According to ML-DFT (r2SCAN), RbVF6 [R-3m] has a conduction-band density-of-states effective mass of 22.3 m_0.
According to ML-DFT (r2SCAN), PdZn [No. 198] has a vm of 2.28 km/s.
At the ML-DFT (r2SCAN) level, GaCoNiRh [No. 47] shows a visible light transmission (VLT) through a 10 nm film of 20.3 %.
According to ML-DFT (r2SCAN), Ag3Si [No. 221] has an elastic tensor component C12 of 93 GPa.